Estimated by a model fitted to DFT

Q: What does ML-r²SCAN+rVV10 give for the RbLaS2(0001)/tetragonal HfO2(101) interface?
A: The work of separation is 0.21 J/m².

Task: estimate the ML-r²SCAN+rVV10 result for P63/mmc Ti2AlN(0001) on P42/mnm TaO2(100).
Answer: work of separation 4.39 J/m²

Q: What does ML-r²SCAN+rVV10 give for the TaB(010)/CuSe2(001) interface?
A: The work of separation is 3.77 J/m².

Task: estimate the ML-r²SCAN+rVV10 result for the Be(0001)–B-terminated VB2(0001) interface (remark: this method has passed no lab check, and failed one on pairs that react).
Answer: work of separation 3.27 J/m²

Q: What does ML-r²SCAN+rVV10 give for the Hf(0001)/La4Ti3O12(01-12) interface (remark: this method failed a lab check: work of separation)?
A: The work of separation is 2.22 J/m².

Task: estimate the ML-r²SCAN+rVV10 result for the RuAl(110)/Ba2HfS4(110) interface (remark: this method failed a lab check: work of separation).
Answer: work of separation 1.6 J/m²

Q: What does ML-r²SCAN+rVV10 give for the rhombohedral GeTe(11-20)/Sr2SnS4(100) interface?
A: The work of separation is 0.49 J/m².

Q: What does ML-r²SCAN+rVV10 give for Fm-3m Cu(110) on P-3m1 BaMg2Sb2(0001) (remark: this method failed a lab check: work of separation)?
A: The work of separation is 1.76 J/m².

Task: estimate the ML-r²SCAN+rVV10 result for the WC(10-10)/Y5Ge3(0001) interface.
Answer: work of separation 2.93 J/m²

Task: estimate the ML-r²SCAN+rVV10 result for the Bi2O2Se(112)/BP(111)B interface.
Answer: work of separation 1.5 J/m²

Q: What does ML-r²SCAN+rVV10 give for Fm-3m Pt(111) on Fm-3m YP(100)?
A: The work of separation is 2.8 J/m².

Q: What does ML-r²SCAN+rVV10 give for R-3m PtTe(0001) on Cmcm Y3Ge4(001)?
A: The work of separation is 1.2 J/m².

Q: What does ML-r²SCAN+rVV10 give for the Zr5Si3(10-10)/Cr5B3(001) interface?
A: The work of separation is 5 J/m².

Q: What does ML-r²SCAN+rVV10 give for Amm2 BaTiO3(100) on P42/mnm MnO2(100)?
A: The work of separation is 1.31 J/m².

Q: What does ML-r²SCAN+rVV10 give for R32 Ni3S2(10-11) on Cmcm YGe(111)?
A: The work of separation is 1.8 J/m².

Task: estimate the ML-r²SCAN+rVV10 result for Pb(111) on PbWO4(001) (scheelite structure) (remark: this method failed a lab check: a work of adhesion's change between two substrates).
Answer: work of separation 0.47 J/m²

Task: estimate the ML-r²SCAN+rVV10 result for Pt(001) on TaN-ended Ta2N(11−21) (ε-Fe2N structure) (remark: this method has passed no lab check, and failed one on pairs that react).
Answer: work of separation 5.37 J/m²

Task: estimate the ML-r²SCAN+rVV10 result for I-4 Ni3P(100) on Fm-3m YSb(100).
Answer: work of separation 2.25 J/m²

Q: What does ML-r²SCAN+rVV10 give for the Hf(10-10)/CaS(100) interface (remark: this method failed a lab check: work of separation)?
A: The work of separation is 1.2 J/m².

Q: What does ML-r²SCAN+rVV10 give for the HoAs(100)/PmPo(100) interface?
A: The work of separation is 0.99 J/m².

Q: What does ML-r²SCAN+rVV10 give for the Ta3B2(100)/Ti5Si4(100) interface?
A: The work of separation is 5.15 J/m².

Task: estimate the ML-r²SCAN+rVV10 result for Ga(010) on ZrO2(−111) (baddeleyite structure) (remark: this method failed a lab check: a work of adhesion's change between two substrates).
Answer: work of separation 0.88 J/m²

Q: What does ML-r²SCAN+rVV10 give for the Ti5Se4(110)/Th(100) interface?
A: The work of separation is 1.73 J/m².

Q: What does ML-r²SCAN+rVV10 give for C2/m CoGe(100) on Fm-3m RbI(100) (remark: this method failed a lab check: work of separation)?
A: The work of separation is 0.39 J/m².